Output of a DFT surrogate for materials that may not exist:

Cu₂TeSe in No. 8, neutral missing Se atom (VSe), selenium chemical potential at its upper limit | ML-r2SCAN+rVV10 | defect formation enthalpy ΔHf 1.63 eV
amorphous Se55Sn31Ge14 oxide | ML-r2SCAN (remark: a learned potential made the glass) | static k value 9.5
Bi₃CaS in No. 221 | ML-r2SCAN | electrical resistivity at 300 K 57 uOhm cm
Pm-3m NdB6(111) on F-43m SiGe(110), fit 2 | ML-r2SCAN+rVV10 with HSE06 band edges (remark: this method failed a lab check; 4f levels left out) | Schottky barrier to the conduction band 0.77 eV